Estimated by a model fitted to DFT

Calculations on Fm-3m Ac(100) on Fd-3m Fe3O4(100) with ML-r2SCAN+rVV10 yield an ideal work of separation of 2.33 J m-2.

With ML-r2SCAN+rVV10, we obtain for TiSi2(010) (Cmcm) deposited on rhombohedral TlSbTe2(11-20) (remark: this method failed a lab check: work of separation) an ideal work of separation of 1.37 J m-2.

With ML-r2SCAN+rVV10, we obtain for CsCl-type ThTe(100) deposited on PbFCl-type BaHCl(001) (remark: this method failed a lab check: work of separation) an ideal work of separation of 0.54 J m-2.

Calculations on cubic LuRh2(110) deposited on rhombohedral RbErO2(10-14) with ML-r2SCAN+rVV10 (remark: this method failed a lab check: work of separation) yield an ideal work of separation of 1.4 J m-2.

Calculations on β-W(110) deposited on tetragonal Nb5Se4(110) with ML-r2SCAN+rVV10 yield an ideal work of separation of 2.77 J m-2.

Calculations on cubic NdSe(100) deposited on orthorhombic CaCl2(010) with ML-r2SCAN+rVV10 (remark: this method failed a lab check: work of separation) yield an ideal work of separation of 0.57 J m-2.

With ML-r2SCAN+rVV10, we obtain for anti-ThCr2Si2-type Gd2BiO2(103) deposited on hexagonal BaAg5(10-10) an ideal work of separation of 1.15 J m-2.

With ML-r2SCAN+rVV10, we obtain for Fm-3m LaSb(100) on Cmmm Ta5B6(010) an ideal work of separation of 2.3 J m-2.

Calculations on α-Ga(100) deposited on chalcopyrite AgAlTe2(101) with ML-r2SCAN+rVV10 (remark: this method failed a lab check: work of separation) yield an ideal work of separation of 0.64 J m-2.

Calculations on tetragonal TiAl3(101) deposited on chalcopyrite AgGaTe2(110) with ML-r2SCAN+rVV10 (remark: this method failed a lab check: work of separation) yield an ideal work of separation of 1.87 J m-2.

With ML-r2SCAN+rVV10, we obtain for cubic PdCu3(110) deposited on rhombohedral RbTbSe2(10-14) (remark: this method failed a lab check: work of separation) an ideal work of separation of 1.17 J m-2.

With ML-r2SCAN+rVV10, we obtain for cubic ThN(100) deposited on rhombohedral Y2C(0001) an ideal work of separation of 1.33 J m-2.

With ML-r2SCAN+rVV10, we obtain for fcc Cu(111) deposited on cubic YbHg(100) an ideal work of separation of 2.63 J m-2.

Calculations on I4/mcm SrS2(100) on P63mc AlN(10-10) with ML-r2SCAN+rVV10 yield an ideal work of separation of 0.91 J m-2.

Calculations on oP10-CrB4(100) deposited on cubic GaSb(100) with ML-r2SCAN+rVV10 (remark: this method failed a lab check: work of separation) yield an ideal work of separation of 2.69 J m-2.

Calculations on antifluorite Ir2P(110) deposited on orthorhombic La3TaO7(001) with ML-r2SCAN+rVV10 (remark: this method failed a lab check: work of separation) yield an ideal work of separation of 1.73 J m-2.

Calculations on orthorhombic RuP2(010) deposited on trigonal Sm2O2S(01-11) with ML-r2SCAN+rVV10 yield an ideal work of separation of 0.83 J m-2.

Calculations on cubic Mo3Ga(110) deposited on orthorhombic ThS2(011) with ML-r2SCAN+rVV10 (remark: this method failed a lab check: work of separation) yield an ideal work of separation of 2.51 J m-2.

With ML-r2SCAN+rVV10, we obtain for fcc Co(110) deposited on trigonal TiSe2(0001) an ideal work of separation of 1.41 J m-2.

With ML-r2SCAN+rVV10, we obtain for bcc Nb(100) deposited on tetragonal K2PtCl4(001) (remark: this method failed a lab check: work of separation) an ideal work of separation of 2.15 J m-2.

With ML-r2SCAN+rVV10, we obtain for I4/mcm Co2B(101) on I4/mmm MoSi2(001) an ideal work of separation of 4.36 J m-2.

Calculations on Ir(111) on SrO-ended SrTiO3(001) (cubic perovskite structure) with ML-r2SCAN+rVV10 (remark: this method failed a lab check: a work of adhesion's change between two substrates) yield an ideal work of separation of 0.96 J m-2.

Calculations on body-centered tetragonal In(001) deposited on cubic NbO(110) with ML-r2SCAN+rVV10 yield an ideal work of separation of 1.63 J m-2.

Calculations on cubic LuMg(111) deposited on cubic ScS(100) with ML-r2SCAN+rVV10 yield an ideal work of separation of 1.22 J m-2.

Calculations on Al(111) on BaWO4(101) (scheelite structure) with ML-r2SCAN+rVV10 (remark: this method failed a lab check: a work of adhesion's change between two substrates) yield an ideal work of separation of 0.58 J m-2.

Calculations on cubic Ir(111) deposited on cubic ScSe(100) with ML-r2SCAN+rVV10 yield an ideal work of separation of 2.93 J m-2.

Calculations on monoclinic TaSe3(001) deposited on α-MoGe2(001) with ML-r2SCAN+rVV10 yield an ideal work of separation of 1.67 J m-2.

With ML-r2SCAN+rVV10, we obtain for tetragonal MnGa(001) deposited on cubic PbS(100) (remark: this method failed a lab check: work of separation) an ideal work of separation of 1.84 J m-2.

With ML-r2SCAN+rVV10, we obtain for an Y(0001)/La2SiO5(100) stack (remark: this method failed a lab check: a work of adhesion's change between two substrates) an ideal work of separation of 1.42 J m-2.

Calculations on TaN(10-11) (P-62m) deposited on orthorhombic SrGd2O4(001) with ML-r2SCAN+rVV10 (remark: this method failed a lab check: work of separation) yield an ideal work of separation of 2.11 J m-2.

Calculations on bcc Li(110) deposited on cubic C(100) with ML-r2SCAN+rVV10 (remark: this method failed a lab check: work of separation) yield an ideal work of separation of 2.79 J m-2.

With ML-r2SCAN+rVV10, we obtain for a NiAl(110)/KMgF3(110) stack (remark: this method failed a lab check: a work of adhesion's change between two substrates) an ideal work of separation of 0.55 J m-2.